{"compound": "intermetallic Y5Rh2Bi", "space_group": "P1", "method": "ML-r2SCAN", "estimated band gap [eV]": 0.0}
{"compound": "Ti (0001) deposited on WO3 (001)", "method": "ML-r2SCAN+rVV10 with HSE06 band edges", "n-type Schottky barrier height [eV]": 0.1}
{"compound": "F-43m TiPtGe(110) on P63/mmc Ta2AlC(0001)", "method": "ML-r2SCAN+rVV10", "remark": "this method failed a lab check", "work of separation (WoS) [J/m2]": 4.4}
{"compound": "NiTiTeO6", "space_group": "P42nm", "method": "ML-r2SCAN", "shear elastic modulus [GPa]": 97}